Q: What does ML-r2SCAN give for the (011) surface of LaMoO3 in Pnma (from the bulk band edges)?
A: The ionization potential is 3.20 eV.

Task: estimate the ML-HSE06 result for the (0001) surface of BiTiNO6 in P-31c (from the bulk band edges).
Answer: ionization potential 6.06 eV

Q: What does ML-r2SCAN give for a MgNbF$_7$(11$\bar{1}$) slab in P2$_1$/m (from the bulk band edges)?
A: The ionization potential is 10.75 eV.

Q: What does ML-HSE06 give for a CaAl$_2$SiS$_6$(321) slab in P4/ncc (from the bulk band edges)?
A: The ionization potential is 7.18 eV.